formula, symmetry, theory, CBM effective mass [mₑ]
Ag2NbO6P, "C2/m, #12", "ML-r2SCAN, without spin-orbit coupling, over all directions", 1.24
TiFrCl3, "C2/m, #12", ML-r2SCAN+U+rVV10, 15.0
TlLiCs2Cl6, "P-3m1, #164", ML-r2SCAN+rVV10, 0.83
HgBaF4, "C2/c, #15", ML-r²SCAN, 0.68
Nb3MnO8, "Cm, #8", ML-r2SCAN+U, 3.8
As4P3W5N3O29, "P-1, #2", ML-r2SCAN+U, 6.8
SnWF6, "R-3, #148", ML-r2SCAN+U, 17.9
CaAs2O6, P-31m, ML-r²SCAN, 0.48